{"compound": "orthorhombic manganese bismuth oxide MnBi2O4", "space_group": "Pnnm, no. 58", "method": "ML-DFT (r2SCAN)", "predicted band gap [eV]": 1.03}
{"compound": "monoclinic potassium vanadium oxide KVO3", "space_group": "P21/c, no. 14", "method": "ML-DFT (r2SCAN)", "r2SCAN high-frequency relative permittivity": 2.97}
{"compound": "cubic intermetallic V2GaOs", "space_group": "Fm-3m, no. 225", "method": "ML-r2SCAN, from the Fermi surface", "average plasma frequency ω_p [eV]": 3.09}
{"compound": "orthorhombic intermetallic WFe3(221) surface", "space_group": "Cmcm, no. 63", "method": "ML-DFT (r2SCAN)", "E_vac − E_F [eV]": 4.83}